Values estimated by a neural network for known or invented materials (not first-principles results):

We ran ML-HSE06+SOC on the InP/AlP1−xSbx (x = 0.625) interface, strained to GaAs (001) (remark: this method failed a lab check) and found that its hole barrier from the first layer into the second is -0.61 eV.

We ran ML-DFT (r2SCAN) on crystalline W3RuN4/ZrO2 (remark: a learned potential made the glass; this method failed a lab check) and found that its effective work function is 4.31 eV.

When bilayer NbTe2Br2 is calculated with ML-r²SCAN+rVV10 (remark: this method failed a lab check), the work of separation is 0.239 J/m².

When the Cu(100)/ML phosphorene junction is calculated with ML-r²SCAN+rVV10 with HSE06 band edges (remark: this method failed a lab check), the electron barrier is 0.42 eV.

When a (100)-oriented monoclinic Ti3LiO8 surface (space group #14) (from the bulk band edges) is calculated with ML-hybrid DFT (HSE06), the ionization potential is 7.62 eV.

We ran ML-r²SCAN+rVV10 on the Au(110)/ML PbI2 junction and found that its unrelaxed work of separation is 0.48 J/m².

When orthorhombic Hg2Te6Au4Se3S (space group #38) is calculated with ML-r²SCAN+rVV10, the plasma frequency is 1.86 eV.

When Ge/Al0.875Ga0.125As0.8125Sb0.1875 on GaAs(001) is calculated with ML-HSE06+SOC (remark: this method failed a lab check), the hole barrier from the first layer into the second is 0.78 eV.

When a-Ge0.16As0.11Sb0.25Te0.14Se0.34 is calculated with an ML model of a learned potential, the density is 5.13 g/cm³.

We ran ML-r²SCAN+rVV10 on R-3m RbLuSe2(10-14) on Pm-3m MgAg(111) (remark: this method failed a lab check) and found that its work of separation is 0.88 J/m².

We ran ML-r²SCAN+rVV10 on the (100) surface of Sc3ZnO (space group Pm-3m) and found that its surface energy is 1.55 J/m2.

When Fe on Ga's site in Ga2O3 (space group C2/m) is calculated with ML-hybrid DFT (HSE06) (remark: further charges may be stable), the transition level above valence band (+1/0) is 0.74 eV.

When a-Te0.67Ge0.2Ti0.06Y0.07O1.965 is calculated with ML-r²SCAN+rVV10 (remark: a learned potential made the glass), the density is 5.21 g/cm³.

We ran ML-DFT (r2SCAN) on a-In0.18Ge0.58Se0.24 (remark: a learned potential made the glass) and found that its static dielectric constant is 26.2.

We ran an ML model of the study of adsorption in HSE06 (starting from r²SCAN's structures) on a (017)-oriented orthorhombic Ca4Au3 surface (space group #71) and found that its adsorption energy of CO by HSE06 is -0.80 eV.

When a-Ti0.58Al0.42O1.79 is calculated with ML-r²SCAN+rVV10 (remark: a learned potential made the glass), the density is 3.66 g/cm³.

We ran ML-r²SCAN with hybrid band edges on the Si–Si0.7Al0.3O1.59N0.18 interface (remark: a learned potential made the glass; this method failed a lab check) and found that its electron barrier is 2.44 eV.

When the S_F defect in tetragonal KHF2 (space group #140) (in the growth that favours it most) is calculated with ML-r²SCAN with HSE06 band edges (remark: further charges may be stable), the formation energy with Fermi level in mid gap is 2.78 eV.

We ran ML-DFT (r2SCAN) on KCr5S8 (space group C2/m) and found that its electron effective mass is 2.40 m_e.

We ran an ML model of the study of a defect (r²SCAN+rVV10, against HSE06's band edges) on the Co_i defect in orthorhombic PdSr3As2 (space group #62) (remark: further charges may be stable) and found that its defect's formation energy in mid-gap, under the growth that favours it is 1.90 eV.

We ran ML-DFT (r2SCAN) on a dilute solid solution of scandium in cubic Mo (space group #223) and found that its heat of solution from its element is 0.20 eV.

When RaWO4 (space group I41/amd) is calculated with ML-DFT (r2SCAN), the static dielectric constant is 6.8.

When a-Ga0.4In0.08Se0.52 is calculated with ML-DFT (r2SCAN) (remark: a learned potential made the glass), the static dielectric constant is 13.9.

We ran ML-DFT (r2SCAN) on KLuS2 (space group R-3m) and found that its formation energy is -2.16 eV/atom.